Machine-learning estimates, not calculations

[ML-HSE06] β-Si3N4, C on the N sublattice adjacent to C at a site normally held by N: charge-neutral pair binding energy = 0.83 eV